Rough figures, taken from calculations and perturbed at random.

We report the approximate r²SCAN+rVV10 with HSE06 band edges valence band offset E_v(MoSe2) − E_v(Mo0.5W0.5Te2) for monolayer W0.5Mo0.5Te2 stacked on monolayer MoSe2 (remark: this method failed a lab check: barrier for holes) as -0.8 eV.
For HgI2 on GeI2 (remark: this method failed a lab check: barrier for holes), the valence band offset E_v(GeI2) − E_v(HgI2) at the approximate r²SCAN+rVV10 with HSE06 band edges level of theory is about -0.29 eV.
Here the valence band offset E_v(SnS2) − E_v(LaOBr) for LaOBr on SnS2 (remark: this method failed a lab check: barrier for holes) is given by approximate r²SCAN+rVV10 with HSE06 band edges as -0.10 eV.
Note that the approximate r²SCAN+rVV10 with HSE06 band edges valence band offset E_v(MoTeS) − E_v(LaOBr) for monolayer LaOBr stacked on monolayer MoTeS (remark: this method failed a lab check: barrier for holes) is 1.41 eV.
What does approximate r²SCAN+rVV10 with HSE06 band edges give for the valence band offset E_v(HfS2) − E_v(WSeS) of WSeS on HfS2 (remark: this method failed a lab check: barrier for holes)? -0.9 eV.
Density functional theory with approximate r²SCAN+rVV10 with HSE06 band edges puts the valence band offset E_v(CdPSe3) − E_v(WSeTe) for WSeTe on CdPSe3 (remark: this method failed a lab check: barrier for holes) at -1.61 eV.
In the case of monolayer PbO stacked on monolayer ZrNBr (remark: this method failed a lab check: barrier for holes), the valence band offset E_v(ZrNBr) − E_v(PbO) from approximate r²SCAN+rVV10 with HSE06 band edges is about -1.23 eV.
According to approximate r²SCAN+rVV10 with HSE06 band edges, the valence band offset E_v(WTeSe) − E_v(HfSeS) for monolayer HfSeS stacked on monolayer WTeSe (remark: this method failed a lab check: barrier for holes) equals about 0.76 eV.
Here the valence band offset E_v(GeBi2Te4) − E_v(YOBr) for YOBr on GeBi2Te4 (remark: this method failed a lab check: barrier for holes) is given by approximate r²SCAN+rVV10 with HSE06 band edges as about 2.4 eV.
In the case of monolayer WSe2 stacked on monolayer MoSeS (remark: this method failed a lab check: barrier for holes), the valence band offset E_v(MoSeS) − E_v(WSe2) from approximate r²SCAN+rVV10 with HSE06 band edges is about -0.75 eV.
Using approximate r²SCAN+rVV10 with HSE06 band edges, we find that the valence band offset E_v(ZrNI) − E_v(CF) for monolayer CF stacked on monolayer ZrNI (remark: this method failed a lab check: barrier for holes) is 3.40 eV.
Approximate r²SCAN+rVV10 with HSE06 band edges puts the valence band offset E_v(ZrS2) − E_v(HfSe2) for HfSe2 on ZrS2 (remark: this method failed a lab check: barrier for holes) at -0.84 eV.
Question: For monolayer WSeS stacked on monolayer PtTe2 (remark: this method failed a lab check: barrier for holes), what is the valence band offset E_v(PtTe2) − E_v(WSeS) in approximate r²SCAN+rVV10 with HSE06 band edges? Answer: 0.67 eV.
The approximate r²SCAN+rVV10 with HSE06 band edges result for the valence band offset E_v(phosphorene) − E_v(HfSe3) of HfSe3 on phosphorene (remark: this method failed a lab check: barrier for holes) is about 0.44 eV.
The table lists the approximate r²SCAN+rVV10 with HSE06 band edges valence band offset E_v(BiTeBr) − E_v(GaSe) for monolayer GaSe stacked on monolayer BiTeBr (remark: this method failed a lab check: barrier for holes) as -0.31 eV.
We report the approximate r²SCAN+rVV10 with HSE06 band edges valence band offset E_v(Bi2Se3) − E_v(CF) for monolayer CF stacked on monolayer Bi2Se3 (remark: this method failed a lab check: barrier for holes) as about 2.2 eV.
For monolayer MgI2 stacked on monolayer YOBr (remark: this method failed a lab check: barrier for holes), we find the approximate r²SCAN+rVV10 with HSE06 band edges valence band offset E_v(YOBr) − E_v(MgI2) to be about -1.40 eV.
For monolayer W0.75Mo0.25S2 stacked on monolayer WSe2 (remark: this method failed a lab check: barrier for holes), we find the approximate r²SCAN+rVV10 with HSE06 band edges valence band offset E_v(WSe2) − E_v(Mo0.25W0.75S2) to be 0.9 eV.
